Estimates for ideal, clean interfaces

surrogate r2SCAN+rVV10 predicts that orthorhombic scandium digermanide (021) deposited on C49 zirconium disilicide (010) has a separation work of 2.9 J/m2.
surrogate r2SCAN+rVV10 gives hexagonal YCuO2(10-10) deposited on tetragonal bismuth oxyselenide (101) a separation work of 0.5 J/m2.
surrogate r2SCAN+rVV10 predicts that tetragonal barium titanate (100) deposited on tetragonal Ga2AsP(100) [zincblende (110)] has a separation work of 0.7 J/m2.
surrogate r2SCAN+rVV10 predicts that Pnnm RuSb2(010) on Fddd SrN6(011) has a separation work of 0.6 J/m2.
surrogate r2SCAN+rVV10 predicts that C49 hafnium digermanide (010) deposited on cubic Ba3SnO(110) has a separation work of 1.2 J/m2.
surrogate r2SCAN+rVV10 gives P63/mmc Be(10-11) on Fm-3m K2Pt(111) (remark: this method failed a lab check: work of separation) a separation work of 0.6 J/m2.
surrogate r2SCAN+rVV10 gives P63/mmc Pt2B(0001) on Fm-3m Al(100) a separation work of 3.5 J/m2.
surrogate r2SCAN+rVV10 predicts that hexagonal CaIn2P2(0001) deposited on orthorhombic SrGd2O4(001) has a separation work of 1 J/m2.
surrogate r2SCAN+rVV10 gives P4/nmm TaMoN(001) on Im-3m W(111) a separation work of 2.7 J/m2.
surrogate r2SCAN+rVV10 gives tetragonal barium trisulfide (001) deposited on cubic silver hexafluoroantimonate (100) a separation work of 0.4 J/m2.
surrogate r2SCAN+rVV10 predicts that B1 lithium hydride (100) deposited on orthorhombic strontium zirconate (001) has a separation work of 0.7 J/m2.
surrogate r2SCAN+rVV10 gives hexagonal yttrium diboride (10-10) deposited on hexagonal SrAgP(0001) (remark: this method failed a lab check: work of separation) a separation work of 2.3 J/m2.
surrogate r2SCAN+rVV10 predicts that orthorhombic lanthanum yttrium oxide (100) deposited on orthorhombic zinc orthostannate (100) [spinel (110)] has a separation work of 1.8 J/m2.
surrogate r2SCAN+rVV10 predicts that Fm-3m TiC(100) on P6/mmm CoSn(10-10) has a separation work of 2.3 J/m2.
surrogate r2SCAN+rVV10 predicts that cubic FeNi3(100) deposited on monoclinic lead sesquioxide (10-2) (remark: this method failed a lab check: work of separation) has a separation work of 2.3 J/m2.
surrogate r2SCAN+rVV10 gives cubic vanadium nitride (100) deposited on monoclinic titanium monoxide (201) a separation work of 2.6 J/m2.